Machine-learning estimates, not calculations

When Li at an interstitial site and one Br atom in place of a host N atom on neighbouring sites in wurtzite AlN is calculated with ML-predicted HSE06, the binding energy of the +1 complex is 0.51 eV.
When the nearest-neighbour pair of Ta occupying one Hf site and the Ti-on-Hf substitution in HfO2 (space group Pca21) is calculated with ML-predicted HSE06, the binding energy of the -7 complex is -1.21 eV.
When the P_Al substitutional defect paired with substitutional Si on the Al site at nearest-neighbour distance in θ-Al2O3 is calculated with estimated HSE06, the neutral binding energy is 1.01 eV.
When Bi on Si's site next to N on C's site in 4H-SiC (space group P63mc) is calculated with ML-predicted HSE06, the binding energy (positive if they attract) (Bi_Si(+1) + N_C(+1) → Bi_Si–N_C(+2)) is -0.47 eV.
We ran ML-estimated HSE06 on the 1NN complex of substitutional Sr on the Si site with Ge substituting for Si in α-quartz SiO2 (space group P3221) and found that its binding energy (positive if they attract) (Ge_Si(0) + Sr_Si(+2) → Ge_Si–Sr_Si(+2)) is 0.29 eV.
We ran ML-predicted HSE06 on interstitial Mn next to interstitial Ni in diamond cubic Si (space group Fd-3m) and found that its pair binding energy (Mn_i(+2) + Ni_i(0) → Mn_i–Ni_i(+2)) is 0.22 eV.
We ran ML-HSE06 on the As_O-La_Ga pair in β-Ga2O3 and found that its binding energy associated with As_O(-1) + La_Ga(0) → As_O–La_Ga(-1) is -0.16 eV.
We ran ML-HSE06 on the first-neighbour pair formed by one Mo atom in place of a host Ga atom and one Mg atom in place of a host Ga atom in zinc-blende GaAs and found that its binding energy in the neutral charge state is 1.1 eV.
When Nb replacing a Ga atom beside B on the Ga site in wurtzite GaN is calculated with ML-estimated HSE06, the binding energy (positive if they attract) (between neutral defects) is 0.3 eV.
We ran ML-HSE06 on a Re_In substitution beside aluminum in place of one indium atom in bixbyite In2O3 (space group Ia-3) and found that its complex binding energy for total charge +3 is 0.21 eV.
We ran estimated HSE06 on carbon replacing a boron atom paired with magnesium substituting for boron in h-BN and found that its binding energy (positive if they attract) (C_B(+1) + Mg_B(0) → C_B–Mg_B(+1)) is 1.13 eV.
When the B_Ga-V_In complex in InGaZnO4 (space group P2/m) (an ordered alloy) is calculated with ML-estimated HSE06, the charge-conserving binding energy for B_Ga(+1) + v_In(0) → B_Ga–v_In(+1) is 0.76 eV.
We ran ML-predicted HSE06 on the 1NN complex of F on the C sublattice with B on the C sublattice in diamond and found that its equilibrium binding energy at the valence band's top is 4.68 eV.
We ran estimated HSE06 on N at a site normally held by Ge with P substituting for Ge as its nearest neighbour in germanium and found that its stabilization energy of the pair in N_Ge(-1) + P_Ge(+1) → N_Ge–P_Ge(0) is 1.1 eV.
When a nearest-neighbor pair of an extra, interstitial Ni atom and C on the O site in rutile SnO2 is calculated with ML-HSE06, the pair binding energy (C_O(+5) + Ni_i(+2) → C_O–Ni_i(+7)) is -2.67 eV.
We ran estimated HSE06 on the first-neighbour pair formed by Mo at a site normally held by Zr and Ga occupying one Zr site in monoclinic ZrO2 (space group P21/c) and found that its fixed-charge binding energy for Ga_Zr(-1) + Mo_Zr(0) → Ga_Zr–Mo_Zr(-1) is 0.15 eV.